Estimates, from a fitted model

Table. ML-estimated compression modulus [GPa].
Pt23Si6 | 245
InHf | 101
CeOAs | 98
CeBaTe$_{3}$ | 36.3
RuGe$_{2}$ | 169
WTa$_{2}$Ca$_{4}$O$_{12}$ | 131
orthorhombic Cr$_{2}$C (No. 60) | 240
Mn$_{2}$Ti$_{4}$O | 169